Machine-learning estimates, not calculations

ML-r²SCAN+rVV10 gives Fd-3m LaRu2(111) on P63/mmc Dy(10-10) a work per unit area to separate the interface into two free surfaces of 2.77 J/m2.

ML-r²SCAN+rVV10 predicts that a Cr2AlC(0001) (P63/mmc)/Nb4AlC3(0001) (P63/mmc) junction has a work per unit area to separate the interface into two free surfaces of 5.33 J/m2.